# Output of a DFT surrogate for possibly hypothetical materials

Formula & Symmetry & Case & Theory & Remark & ε(0/−) − E$_v$ [eV] \\
\hline
Sr$_3$InRhO$_6$ & R$\bar{3}$c & Fe at the Rh position & ML-r2SCAN with HSE06 band edges & further charges may be stable & 3.00 \\
TlCu$_2$NbSe$_4$ & Ama2 & Se self-interstitial & ML-r2SCAN+rVV10 with HSE06 band edges & further charges may be stable & 1.52 \\
TiCoSb & F$\bar{4}$3m & C at the Sb position & ML-r2SCAN with HSE06 band edges & further charges may be stable & 0.50 \\
CdAlAsS & R3m & Fe at the Al position & ML-HSE06 & further charges may be stable & 1.04 \\